cubic ruthenium tetroxide, at a temperature of 300 K by ML-r2SCAN => median vg (heat carriers) 1.78 km s⁻¹
V2AlC/AlN(0001) Schottky contact by ML-r2SCAN with HSE06 band edges (remark: this method failed a lab check) => p-type Schottky barrier height 2.99 eV
La3AgAs (Pnma) by ML-r2SCAN => bulk resistivity × electron mean free path 41.1 ×10⁻¹⁶ Ω m²
PrSn5As2Pd13 (P2/c) by ML-r2SCAN => Re(ε) at 633 nm -5.5